Q: What does ML-r²SCAN+rVV10 give for the dimolybdenum nitride (101)–iron (110) interface (remark: this method failed a lab check)?
A: The interfacial work of separation is 4.08 J/m².

Task: estimate the ML-HSE06 + spin-orbit coupling result for an Al$_{0.25}$In$_{0.75}$As/Al$_{0.25}$In$_{0.75}$P heterostructure, strained to GaSb (001) (remark: this method failed a lab check).
Answer: VBM of In$_{0.75}$Al$_{0.25}$As relative to In$_{0.75}$Al$_{0.25}$P 0.20 eV

Task: estimate the ML-HSE result for Ti-site Pt in TiZn$_{3}$O$_{5}$ (Pca2$_{1}$, #29) (remark: further charges may be stable).
Answer: transition level ε(0/+1) measured from the VBM 0.58 eV

Task: estimate the ML-r²SCAN result for Al$_{3}$Ba on hafnium oxide (remark: a learned potential made the glass; this method failed a lab check).
Answer: effective work function 3.29 eV

Q: What does ML-HSE give for the Zn$_{16}$Ag$_{8}$B$_{8}$O$_{31}$Te(100) surface (Pnma, #62) (from the bulk band edges)?
A: The IP is 6.46 eV.

Task: estimate the ML-r²SCAN result for Al$_{6}$Au$_{4}$Ba (I4/mmm, #139).
Answer: plasma frequency ω$_{p}$ 4.97 eV

Q: What does ML-r²SCAN+U give for Sr3Sc2CuF16 (I-42m) (at 300 K)?
A: The lattice thermal conductivity without isotope scattering is 1.30 W/(m K).

Q: What does an ML model of a dielectric-dependent hybrid + spin-orbit coupling give for β-Al0.25In0.25Ga1.5O3/β-Al1.25Ga0.75O3 on β-AlGaO3(001) (remark: this method failed a lab check)?
A: The CBM of β-Al$_{1.25}$Ga$_{0.75}$O$_{3}$ relative to β-Al$_{0.25}$In$_{0.25}$Ga$_{1.5}$O$_{3}$ is 1.25 eV.

Q: What does ML-r²SCAN+rVV10 give for Sr$_{3}$Na$_{3}$SbAs$_{2}$ (P-62m, #189)?
A: The shear modulus is 27.6 GPa.

Q: What does ML-r²SCAN+U give for the C$_{15}$H$_{12}$N$_{2}$O$_{4}$S(001) surface (P-1, #2)?
A: The surface energy is 0.06 J/m².

Task: estimate the ML-r²SCAN+rVV10 with HSE06 band edges result for the cubic potassium chloride (100)/tetragonal copper tungsten sulfide (001) interface.
Answer: VBM of KCl relative to Cu$_{2}$WS$_{4}$ -0.94 eV

Q: What does ML-r²SCAN give for InSbO$_{4}$ (I-4, #82)?
A: The optical permittivity ε$_{opt}$ is 2.74.